Machine-learning estimates for materials that may not exist.

ML-r²SCAN and r²SCAN+rVV10 run on BrF4 [P212121] finished: reflectance in the transparent region below the gap = 0.063
ML-HSE06 hybrid DFT run on CH4LiN3 [P21/c] finished: reflectance in the transparent region below the gap = 0.060